Machine-learning estimates for real and hypothetical materials (not simulated directly)

HoHg2Se (space group Cmcm)
functional: ML-r2SCAN+rVV10
remark: 4f levels left out
estimated bandgap: 0.00 eV